* Hf2Ru2P [P4/mbm]: ML-r²SCAN Debye temperature 312 K
* Sr11Al4Sn3 [Fm-3m]: ML-r²SCAN Debye temperature 230 K
* CrNb2O6 [C2/m]: ML-r²SCAN Debye temperature 462 K
* PtCeTe [P213]: ML-r²SCAN Debye temperature 184 K
* Pa8Mn16Ga8SiSn7 [I4mm]: ML-r²SCAN Debye temperature 288 K
* Ba3Ta2O8 [R-3m]: ML-r²SCAN Debye temperature 265 K
* C2SiFeO6 [R3]: ML-r2SCAN+U Debye temperature 565 K
* Sr2Mg3F10 [C2/m]: ML-r²SCAN Debye temperature 457 K
* CaLa4VSi2BiN [P-3m1]: ML-r²SCAN Debye temperature 274 K
* SrYAgS3 [C2/m]: ML-r2SCAN+rVV10 Debye temperature 308 K
* CoAlF6 [P-1]: ML-r2SCAN+U Debye temperature 524 K
* Ca2IrLa3 [R-3m]: ML-r²SCAN Debye temperature 160 K
* B3SbO3 [C2/m]: ML-r²SCAN Debye temperature 347 K
* Zr2Mn [R-3m]: ML-r2SCAN+rVV10 Debye temperature 314 K
* Na2Ti2Si2O9 [Pbcn]: ML-r²SCAN Debye temperature 623 K
* V15Sb4P5O56 [Pnma]: ML-r²SCAN Debye temperature 480 K